Estimates, from a fitted model

# ML-estimated conductivity effective mass of electrons [free electron masses]; ML-estimated bulk modulus [GPa]
Cd1.1385Co0.0115In1.7Sn0.15O4 (No. 227) = 0.225 160
BeAs2 = 0.464 71
NaSn2P2.95As0.05 (No. 36) = 0.205 41
BeGeP2 = 0.353 90
Pb0.88Sn0.12Se = 0.0475 52
Zn3InBS6 = 0.324 53
CsKSe = 0.309 16
Ba3GaBAs4 = 0.69 38
Pb0.9Sn0.1S = 0.107 50
CdSnSb2 = 0.0188 48
InGa3HgSe4S3 = 0.177 40